Estimated by a model fitted to DFT

Within surrogate r²SCAN+rVV10, P6/mmm LaCu2(10-10) on P63/mmc AuSn(0001) is found to have an interface separation energy of 3.09 J/m².

rhombohedral RbTmO2 (10-14) on top of orthorhombic BaPdS2 (110) was studied in surrogate r²SCAN+rVV10, where its interface separation energy equals 0.57 J/m².

Within surrogate r²SCAN+rVV10, tetragonal Hf2Si (101) on top of cubic KF (100) (remark: this method failed a lab check: work of separation) is found to have an interface separation energy of 0.75 J/m².

Within surrogate r²SCAN+rVV10, cubic Pt (100) on top of cubic CuS2 (110) is found to have an interface separation energy of 2.63 J/m².

monoclinic Co2Al9 (101) on top of hexagonal Tc (0001) was studied in surrogate r²SCAN+rVV10, where its interface separation energy equals 4.01 J/m².

trigonal Ta2N (10-10) on top of tetragonal In (001) was studied in surrogate r²SCAN+rVV10, where its interface separation energy equals 2.32 J/m².

Within surrogate r²SCAN+rVV10, hexagonal Ta2AlC (0001) on top of orthorhombic MoO3 (100) (remark: this method failed a lab check: work of separation) is found to have an interface separation energy of 3.36 J/m².

I41/amd WB(001) on I-42d SiO2(110) was studied in surrogate r²SCAN+rVV10 (remark: this method failed a lab check: work of separation), where its interface separation energy equals 1.55 J/m².